{"compound": "Y6TiAs2", "space_group": "No. 189", "method": "ML-DFT-r2SCAN", "imaginary part of the interband dielectric function at 1 eV": 28.2}
{"compound": "Ti2Y2Mg3", "space_group": "No. 166", "method": "ML-DFT-r2SCAN", "imaginary part of the interband dielectric function at 1 eV": 39.6}
{"compound": "Sr3La25Pd2", "space_group": "No. 137", "method": "ML-DFT-r2SCAN", "imaginary part of the interband dielectric function at 1 eV": 47.0}
{"compound": "Ca2IrZn", "space_group": "No. 123", "method": "ML-DFT-r2SCAN", "imaginary part of the interband dielectric function at 1 eV": 31.7}
{"compound": "LaCa7", "space_group": "Fm-3m", "method": "ML-DFT-r2SCAN", "imaginary part of the interband dielectric function at 1 eV": 29.5}
{"compound": "TiTa2N5", "space_group": "Cmcm", "method": "ML-DFT-r2SCAN", "imaginary part of the interband dielectric function at 1 eV": 4.77}
{"compound": "Ho2ReB6", "space_group": "No. 55", "method": "ML-DFT-r2SCAN", "imaginary part of the interband dielectric function at 1 eV": 16.0}
{"compound": "Mg2CuAl3", "space_group": "No. 194", "method": "ML-DFT-r2SCAN", "imaginary part of the interband dielectric function at 1 eV": 72}
{"compound": "Y2AlVGa2Si2Pd6", "space_group": "No. 129", "method": "ML-DFT-r2SCAN", "imaginary part of the interband dielectric function at 1 eV": 35.0}
{"compound": "CaNiScPt", "space_group": "Pmmm", "method": "ML-DFT-r2SCAN", "imaginary part of the interband dielectric function at 1 eV": 25.9}
{"compound": "Mg4Rh5In", "space_group": "No. 123", "method": "ML-DFT-r2SCAN", "imaginary part of the interband dielectric function at 1 eV": 15.3}
{"compound": "Sr3Rh4Si4", "space_group": "No. 217", "method": "ML-DFT-r2SCAN", "imaginary part of the interband dielectric function at 1 eV": 34.0}
{"compound": "NbCoPtZn", "space_group": "No. 216", "method": "ML-DFT-r2SCAN", "imaginary part of the interband dielectric function at 1 eV": 16.9}
{"compound": "HfPtSb", "space_group": "No. 62", "method": "ML-DFT-r2SCAN", "imaginary part of the interband dielectric function at 1 eV": 23.5}
{"compound": "ScSn3", "space_group": "No. 221", "method": "ML-DFT-r2SCAN", "imaginary part of the interband dielectric function at 1 eV": 46.1}
{"compound": "Y2Zn3Ga", "space_group": "No. 8", "method": "ML-DFT-r2SCAN", "imaginary part of the interband dielectric function at 1 eV": 34.4}
{"compound": "Fe6MnAg2", "space_group": "No. 189", "method": "ML-DFT-r2SCAN", "imaginary part of the interband dielectric function at 1 eV": 31.5}
{"compound": "YRh2Mg", "space_group": "No. 123", "method": "ML-DFT-r2SCAN", "imaginary part of the interband dielectric function at 1 eV": 28.8}
{"compound": "HfTiCrCu", "space_group": "No. 216", "method": "ML-DFT-r2SCAN", "imaginary part of the interband dielectric function at 1 eV": 35.2}
{"compound": "Cu8MnSn3", "space_group": "No. 160", "method": "ML-DFT-r2SCAN", "imaginary part of the interband dielectric function at 1 eV": 53.6}
{"compound": "LaZn", "space_group": "No. 62", "method": "ML-DFT-r2SCAN", "imaginary part of the interband dielectric function at 1 eV": 47.3}
{"compound": "NaTl-type LiGa", "method": "ML-DFT-r2SCAN", "imaginary part of the interband dielectric function at 1 eV": 13.6}
{"compound": "Ca3Bi4Sb2Rh3", "space_group": "No. 12", "method": "ML-r²SCAN+rVV10", "imaginary part of the interband dielectric function at 1 eV": 30.9}
{"compound": "SrLaNi2Sb2", "space_group": "P-3m1", "method": "ML-DFT-r2SCAN", "imaginary part of the interband dielectric function at 1 eV": 19.8}
{"compound": "Fe4Ga3", "space_group": "No. 139", "method": "ML-DFT-r2SCAN", "imaginary part of the interband dielectric function at 1 eV": 35.3}
{"compound": "Ti7Sn4Pd28Pt8", "space_group": "No. 187", "method": "ML-DFT-r2SCAN", "imaginary part of the interband dielectric function at 1 eV": 44.1}
{"compound": "Sr2Si5Ru3Pt6", "space_group": "P-6m2", "method": "ML-DFT-r2SCAN", "imaginary part of the interband dielectric function at 1 eV": 34.0}
{"compound": "La5Lu3", "space_group": "No. 25", "method": "ML-DFT-r2SCAN", "imaginary part of the interband dielectric function at 1 eV": 44.9}
{"compound": "Ta6MnSi5", "space_group": "No. 71", "method": "ML-DFT-r2SCAN", "imaginary part of the interband dielectric function at 1 eV": 43.1}
{"compound": "MnAl2Si2Ru3", "space_group": "No. 194", "method": "ML-DFT-r2SCAN", "imaginary part of the interband dielectric function at 1 eV": 22.0}
{"compound": "Ag2ZnGa2", "space_group": "No. 36", "method": "ML-DFT-r2SCAN", "imaginary part of the interband dielectric function at 1 eV": 56}
{"compound": "NbTiB4", "space_group": "No. 71", "method": "ML-DFT-r2SCAN", "imaginary part of the interband dielectric function at 1 eV": 26.6}